Estimates for ideal, clean interfaces

Crystal & Functional & Remark & Work of separation [J/m²] \\
\hline
P-3m1 Ag2F(01-11) on P4/mbm Nb3Si2(111) & ML-estimated r2SCAN+rVV10 & - & 2.6 \\
P4/mmm TiAlN2(110) [rock salt (100)] on Pnma CoB(110) & ML-estimated r2SCAN+rVV10 & - & 2.7 \\
Re(0001) [P63/mmc]/PbSb2O6(11-20) [P-31m] & ML-estimated r2SCAN+rVV10 & this method failed a lab check: work of separation & 2.8 \\
SrCaSi(001) [Pnma]/BAs(110) [F-43m] & ML-estimated r2SCAN+rVV10 & - & 1.1 \\
MgB2(10-10) [P6/mmm]/Ag2F(10-10) [P-3m1] & ML-estimated r2SCAN+rVV10 & - & 2.9 \\
LaCuO3(10-14) [R-3c]/Ti2AlC(0001) [P63/mmc] & ML-estimated r2SCAN+rVV10 & - & 7.5 \\
Pt3Si(10-1) [C2/m]/LaAlO3(10-14) [R-3c] & ML-estimated r2SCAN+rVV10 & this method failed a lab check: work of separation & 1.9 \\
Cu2CdGeS4(010) [Pmn21]/Ar(111) [Fm-3m] & ML-estimated r2SCAN+rVV10 & - & 0.1 \\